Values estimated by a neural network for possibly hypothetical materials

We ran ML-r²SCAN+rVV10 on K2SrPbCl6 (P1) and found that its predicted band gap is 4.70 eV.

We ran ML-r²SCAN+rVV10 on KSr2As (R-3m) and found that its predicted band gap is 0.00 eV.

When VCoNi6Rh (C2/m) is calculated with ML-r2SCAN meta-GGA, the predicted band gap is 0.00 eV.

When LaNbAg2AsCl11 (P-1) is calculated with ML-r²SCAN+rVV10, the predicted band gap is 1.32 eV.

We ran ML-r2SCAN meta-GGA on RaO2 (Pa-3) and found that its predicted band gap is 2.86 eV.

When Mg3In3As7S15 (P-1) is calculated with ML-vdW-DF3-opt2, the predicted band gap is 0.82 eV.

We ran ML-r2SCAN meta-GGA on ZnNpF6·3H2O (C2/c) and found that its predicted band gap is 1.54 eV.

We ran ML-r2SCAN meta-GGA on Na3Li6Hf2TcF24 (Cmcm) and found that its predicted band gap is 1.15 eV.